Calculated results with some random noise added

At the approximate HSE06 level, a complex of F at an O site and substitutional Ti on the Hf sublattice in monoclinic HfO2 shows a pair binding energy for a Fermi level at the host's own trapped hole's level of 0.07 eV.